Learned estimates of DFT results for materials that may not exist (not calculations).

| crystal | space group | method | density ρ [g/cm³] |
|---|---|---|---|
| PtCu3CoMg5 | F-43m | ML-r2SCAN meta-GGA | 6.2 |
| Zn4Mg4Ca3 | I-43m | ML-r2SCAN meta-GGA | 3.0 |
| InYTeO6 | P312 | ML-r2SCAN meta-GGA | 6.0 |
| SiTc2BiIr5 | Pn-3m | ML-r2SCAN meta-GGA | 17 |
| Ag5Sr6P | Immm | ML-r2SCAN meta-GGA | 5.2 |
| Co5Si2Al | I4/mmm | ML-r2SCAN meta-GGA | 7.3 |
| ScSeI | Pmmn | ML-r2SCAN meta-GGA | 4.4 |
| C10H18N4O2 | C2 | ML-r2SCAN+rVV10 | 1.4 |
| Ni18TaTe4P | Fmm2 | ML-r2SCAN meta-GGA | 9 |
| HgSbCl6 | P-31c | ML-r2SCAN meta-GGA | 3.9 |
| CuSi2O5 | Pbam | ML-r2SCAN+U+rVV10 | 3.6 |
| Mg3AsN | P1 | ML-r2SCAN meta-GGA | 3.3 |